Task: estimate the ML-r²SCAN+U result for the point defect Vac_O[0] in MgAl₂SnO₆ [P1] (O-rich).
Answer: formation energy 4.97 eV

Task: estimate the ML-r2SCAN result for a neutral Al vacancy in Sr3Ag2Al9 [Amm2] (Al-rich).
Answer: formation energy 0.73 eV

Q: What does ML-r2SCAN give for the point defect Vac_O[0] in CsNbUO₆ [P312] (O-rich)?
A: The formation energy is 3.81 eV.

Task: estimate the ML-r2SCAN result for the point defect Vac_Mn[0] in MgTi₃Mn₂N [Fd3̄m] (Mn-rich).
Answer: formation energy 1.52 eV

Task: estimate the ML-r2SCAN result for a neutral O vacancy in La3In5O12 [Ia-3d] (O-rich).
Answer: formation energy 3.96 eV

Q: What does ML-r²SCAN+rVV10 give for a neutral Te vacancy in Ba2TeSe [P4/mmm] (Te-rich)?
A: The formation energy is 4.62 eV.

Task: estimate the ML-r2SCAN result for a neutral O vacancy in AcWO4Cl [P21/c] (O-rich).
Answer: formation energy 5.48 eV

Q: What does ML-r2SCAN give for the point defect Vac_Zr[0] in ordered Zr₀.₅Ti₀.₅Pd₇ [P4/mmm] (Zr-rich)?
A: The formation energy is 4.80 eV.

Task: estimate the ML-r2SCAN result for the point defect Va_O[0] in VSbO₃ [Pnma] (O-rich).
Answer: formation energy 4.07 eV

Q: What does ML-r2SCAN give for the point defect Vac_Gd[0] in Gd₂O₃ [C2/m] (Gd-rich)?
A: The formation energy is 12.64 eV.

Q: What does ML-PBEsol give for the point defect Vac_Ge[0] in Au₂GeIn [Fm3̄m] (Ge-rich)?
A: The formation energy is -0.18 eV.

Q: What does ML-r2SCAN give for a neutral Al vacancy in Sr3Sc(AlO3)3 [R-3] (Al-rich)?
A: The formation energy is 11.59 eV.

Task: estimate the ML-r2SCAN result for a neutral C vacancy in NbC5 [P6/mmm] (C-rich).
Answer: formation energy 0.20 eV

Task: estimate the ML-r²SCAN+rVV10 result for the point defect Vac_Sc[0] in Sc₂CuSi [Amm2] (Sc-rich).
Answer: formation energy 3.30 eV

Q: What does ML-r2SCAN give for the point defect Vac_Sc[0] in ScRu₇ [P4/mbm] (Sc-rich)?
A: The formation energy is 3.87 eV.

Q: What does ML-r2SCAN give for the point defect Vac_As[0] in Na₂Mo₃As₄ [P1̄] (As-rich)?
A: The formation energy is 2.52 eV.